Formula & Symmetry & Method & Elastic constant (C13) [GPa] \\
\hline
ZnCa$_{7}$ & P4/mmm & ML-DFT (r2SCAN) & 16 \\